Q: What does ML-HSE06 give for Rb$_{5}$Nb$_{2}$O$_{9}$(O$_{2}$) in I4/mcm?
A: The electronic permittivity is 2.55.

Task: estimate the ML-HSE06 result for RaCu$_{2}$ThS$_{4}$ in Cm.
Answer: electronic permittivity 6.05